Formula; Symmetry; Method; Remark; Result
Hf2Mn3Zn; P63/mmc, hexagonal; ML-r²SCAN; -; optical absorption per unit volume of a small spherical particle in water between 700 and 1350 nm 4.18 μm²/μm³
Ba2Ca2Mn2O10Ta; P321, trigonal; ML-r2SCAN+U; -; largest on-site spin moment (sphere-integrated) 3.16 Bohr magnetons
cubic CoSi2(110) on top of c-BN(110); -; ML-r2SCAN+rVV10; -; minimum interfacial distance 1.89 Å
BaIO6Rh; P312, trigonal; ML-r²SCAN; -; net magnetization 0.000 μB/atom
Bi6CaGa; P4/mmm, tetragonal; ML-r2SCAN+rVV10; -; optical dielectric constant (real part, 633 nm) -22.3
GdLaO3; Pnma; ML-r²SCAN; -; mh* along c 2.64 m_e
hexagonal Pt2B(0001) contact to X1-La2SiO5(010); -; ML-r2SCAN+rVV10 with HSE06 band edges; this method failed a lab check; EF − Ev at the interface 3.03 eV
Bi5MgY3; P63/mcm, hexagonal; ML-r2SCAN+rVV10; -; smallest principal plasma frequency 2.92 eV